Neural-network predictions for possibly hypothetical materials (not simulated directly).

| crystal | symmetry | case | theory | result |
|---|---|---|---|---|
| Ba4LiYZrRu3O14 | P21 | (100) surface, from the bulk band edges | ML-hybrid DFT (HSE06) | electron affinity χ 2.49 eV |
| Ba(WO)₂(PO₄)₂ | Fdd2, orthorhombic | at 300 K | ML-r2SCAN+U | lattice thermal conductivity 1.98 W/mK |